crystal  space group  functional  cohesive energy (E_coh) [eV per atom]
Mg₃PbCl₈  R-3m, no. 166  ML-r2SCAN+rVV10  3.5
PaTe  R-3m, no. 166  ML-r²SCAN  5.1
Os₄AlSi  P4/mmm, no. 123  ML-r²SCAN  6.9
Ag₄NbRh₄Zn  Cmmm, no. 65  ML-r²SCAN  4.2
AlTiNbN4  P4122  ML-r²SCAN  6.2
Pd₂Ga₃  P-3m1, no. 164  ML-r²SCAN  3.9
IrAgSb  F-43m  ML-r²SCAN  4.1
GaSF  P-6m2, no. 187  ML-r²SCAN  3.8